Estimates for ideal, clean interfaces

I4/mmm Sr3Ti2O7(001) on P63/mmc BaAgP(10-10) was studied in estimated r²SCAN+rVV10, where its work of separation per unit area equals 0.57 J m-2. P213 CoSi(110) on Fm-3m PaN(100) was studied in estimated r²SCAN+rVV10, where its work of separation per unit area equals 2.32 J m-2. Within estimated r²SCAN+rVV10, PbSe(100) [Fm-3m] covered by ZnF2(100) [P4_2/mnm] is found to have a work of separation per unit area of 0.36 J m-2. Pnma NiSi(111) on Immm RbO(011) was studied in estimated r²SCAN+rVV10 (remark: this method failed a lab check: work of separation), where its work of separation per unit area equals 0.59 J m-2.